Calculated results with some random noise added

monoclinic HfO₂ [P2₁/c], Si_Hf–Lu_Hf center; approximate HSE06 (remark: some electrons of Lu_Hf–Si_Hf(-2) may be the host's own); binding energy (positive if they attract) (Lu_Hf(-1) + Si_Hf(-1) → Lu_Hf–Si_Hf(-2)): 0.11 eV
ordered Hf₀.₅Zr₀.₅O₂ [Pc], Y_Hf–Mg_Hf center, atomically ordered alloy; approximate HSE06 (remark: Mg_Hf–Y_Hf can rearrange into a lower defect; the host may rearrange around Mg_Hf(0)); binding energy (positive if they attract) (between neutral defects): 0.93 eV